Estimated by a model fitted to DFT

According to surrogate HSE06, W on Al's site next to Zr on Al's site in wurtzite AlN (remark: shallow levels aren't counted) has a +1/0 level, VBM-referenced of 3.99 eV.
According to estimated HSE06, the Fe_Al-S_O pair in α-Al2O3 in R-3c has a binding energy of the pair in charge state -1 of 0.54 eV.
According to ML-predicted HSE06, C replacing a Si atom next to a Cr interstitial in 4H-SiC has a binding energy with pair and constituents neutral of 1.71 eV.
According to ML-HSE06, N on O's site next to interstitial Co in monoclinic HfO2 has a binding energy (attraction positive) for N_O(+4) + Co_i(+3) → N_O–Co_i(+7) of -2.01 eV.
According to ML-estimated HSE06, Pd(i)(+1) in GaN in P63mc (wurtzite) has a long-range migration barrier of 0.67 eV.
According to ML-predicted HSE06, a complex of Mg substituting for Si and an extra, interstitial N atom in α-quartz SiO2 in P3221 has a complex binding energy, Mg_Si(-2) + N_i(-1) → Mg_Si–N_i(-3) of -1.48 eV.